Estimates for ideal, clean interfaces

{"compound": "SrPd2(111) [Fd-3m] on top of ScCl3(0001) [R-3]", "method": "estimated r²SCAN+rVV10", "remark": "this method failed a lab check: work of separation", "ideal work of separation (W_sep) [J m⁻²]": 0.53}
{"compound": "Mg(0001) [P63/mmc] on top of NaBr(110) [Fm-3m]", "method": "estimated r²SCAN+rVV10", "remark": "this method failed a lab check: work of separation", "ideal work of separation (W_sep) [J m⁻²]": 0.22}